Estimated by a model fitted to DFT

crystal	method	remark	result
Ta$_5$N$_6$ (0001)/TlSbTe$_2$ (0001) interface	surrogate r2SCAN+rVV10	this method failed a lab check: work of separation	interface separation energy 1.6 J/m^2
SrO$_2$ (001)/monoclinic Al$_2$O$_3$ (100) interface	surrogate r2SCAN+rVV10	-	interface separation energy 0.5 J/m^2
Pm-3m K3OI(100) on Immm K2PtS2(011)	surrogate r2SCAN+rVV10	-	interface separation energy 0.4 J/m^2
Pm-3m MgAu(111) on P-3m1 Ni2In3(0001)	surrogate r2SCAN+rVV10	-	interface separation energy 2.6 J/m^2
Co(0001) on MoN(10−10) (δ-MoN structure)	surrogate r2SCAN+rVV10	this method has passed no lab check, and failed one on pairs that react	work of interfacial separation per unit area 3.1 J/m^2
YB$_4$ (001)/SiO$_2$ (110) [I$\bar{4}$2d] interface	surrogate r2SCAN+rVV10	this method failed a lab check: work of separation	interface separation energy 3.1 J/m^2
ScSe (100)/NiSi$_2$ (111) interface	surrogate r2SCAN+rVV10	-	interface separation energy 1.7 J/m^2
TiGa$_3$ (001)/Fe$_4$N (110) interface	surrogate r2SCAN+rVV10	-	interface separation energy 3.3 J/m^2
TaB (111) (CrB type) with a Sr (111) overlayer	surrogate r2SCAN+rVV10	this method has passed no lab check, and failed one on pairs that react	work of interfacial separation per unit area 2.1 J/m^2
Cu$_3$Au (100)/Cu$_2$ZnSnS$_4$ (001) interface	surrogate r2SCAN+rVV10	this method failed a lab check: work of separation	interface separation energy 1.7 J/m^2
CoB (210)/ZnSe (100) interface	surrogate r2SCAN+rVV10	this method failed a lab check: work of separation	interface separation energy 1.2 J/m^2
Pnma GdScO3(001) on R-3m CaCN2(11-20)	surrogate r2SCAN+rVV10	-	interface separation energy 1.5 J/m^2
Cu(111) on B-ended YB2(0001) (aluminium diboride structure)	surrogate r2SCAN+rVV10	this method has passed no lab check, and failed one on pairs that react	work of interfacial separation per unit area 4.5 J/m^2
LaCu$_2$ (0001)/Ti$_3$AlC$_2$ (0001) interface	surrogate r2SCAN+rVV10	-	interface separation energy 3.8 J/m^2
Y$_2$C (10$\bar{1}$4)/MoP$_2$ (010) interface	surrogate r2SCAN+rVV10	-	interface separation energy 2.1 J/m^2
VN (100)/AgInSe$_2$ (110) interface	surrogate r2SCAN+rVV10	this method failed a lab check: work of separation	interface separation energy 0.8 J/m^2